## Zn4Ni2Sr3 (C2/m)
ML-r²SCAN results
predicted band gap: 0.00 eV